Properties predicted by machine learning for materials that may not exist.

When Bi4O3(BO3)2 [P21/c] is calculated with ML-DFT-r2SCAN, the r2SCAN-calculated ε_inf is 4.8.